Estimates, from a fitted model

Columns: ML-estimated electrical resistivity [μΩ cm]; ML-estimated volume modulus [GPa]
Fe$_{0.32}$Ni$_{0.68}$, 5.9 179
DyFe2Mg2, 93 61
Cr$_{0.9312}$Mo$_{0.0388}$Sb$_2$, 116 80
Mn$_2$GeC, 75 154
GdCrAs$_3$, 181 94
CaCu2As2, 53 74
tetragonal GdFe$_{10}$Ti$_2$ (space group I4/mmm), 80 150
CrLaOV, 288 98
Al$_3$CoMn$_2$, 77 126
LiLa2Al3, 62 56
Al$_2$Rh, 19.8 149
MnAs3, 185 66
NiCe3, 194 27.5
orthorhombic Zr$_7$Al$_2$ (space group Cmmm), 85 96
DyGePd3 (space group P4mm, tetragonal), 82 126
LuRu3Si2, 74 206
Mg$_2$Nb, 52 77
Ti$_4$Ru$_2$O, 151 230
tetragonal CeAl$_{1.58}$Si$_{0.42}$ (space group I4$_1$/amd), 97 78
HfIr, 21.7 213
Ir$_4$Sr$_3$, 86 94
GdPd$_3$S$_4$, 173 114
TmB2Rh2C, 55 216